Learned estimates of DFT results for materials that may not exist:

Compound  Theory  Remark  Predicted Tauc gap [eV]
a-Sn0.63Zr0.37O2  ML-r²SCAN with HSE06's shift  a learned potential made the glass; this method failed a lab check  3.40
amorphous La86Zr14 oxide  ML-r²SCAN with HSE06's shift  a learned potential made the glass; this method failed a lab check  4.97
a-La2O3-Y2O3-SiO2 (18.2 mol% SiO2 and 12.7 mol% Y2O3, balance La2O3)  ML-r²SCAN with HSE06's shift  a learned potential made the glass; this method failed a lab check  5.13
a-Te35Si28Sn24In13  ML-r²SCAN with HSE06's shift  a learned potential made the glass; this method failed a lab check  0.39